Estimates, from a fitted model

compound | ML-estimated fundamental gap [eV]
La$_{8}$Ni$_{3}$O$_{15}$ 3.47
Na$_{3}$MgNi$_{0.1}$C$_{1.9}$ClO$_{6}$ 4.88
Rb$_{3}$VO$_{4}$ 4.04
Sr0.01Eu1.99O3 4.44
LaPSe$_{4}$ (P-1, #2) 2.16
AlTlS$_{2}$ 2.74
RhP$_{4}$ 0.43
Eu$_{2}$VN$_{3}$ 0.89
AsPS$_{4}$ 2.62
TbYP$_{2}$W$_{2}$O$_{12}$ 1.99
YbVIn2Si2O11 3.43
OS (P4$_{2}$/m, #84) 3.55
NaSrZn$_{2}$F$_{7}$ 7.53
Ba$_{0.94}$Ca$_{0.06}$SnV$_{2}$O$_{8}$ 2.85
ErCeO$_{3}$ 2.95
KBaAs 1.03
Tm$_{1.6}$Sm$_{0.4}$NiY$_{4}$O$_{10}$ 3.53
K$_{3}$Au$_{2}$Cu$_{3}$S$_{7}$ (Pbcn, #60) 1.66
MoTiS$_{4}$ 0.65
TlEuBaS4 1.58
Mg3Bi1.4328Sb0.4975Te0.01As0.0597 0.21
Tl$_{0.97}$Rb$_{0.03}$Br 2.82
Li3P3Os3O17 (P-1) 1.25
PtSeS 0.85
Rb$_{4}$Sn$_{3}$PbI$_{12}$ 1.32
KO9Tm3Zn4 3.65
Zn$_{0.4}$Fe$_{0.6}$WO$_{4}$ 2.03
Ag$_{2}$Sn$_{5}$I$_{8}$O$_{10}$ 1.53
LiFe$_{4.98}$Co$_{0.02}$O$_{8}$ (P4$_{3}$32, #212) 1.91
GdB(TaSe$_{4}$)$_{2}$ 1.08
MgSi$_{0.95}$Ge$_{0.05}$N$_{2}$ 5.51
CsCeMgSe$_{3}$ 2.52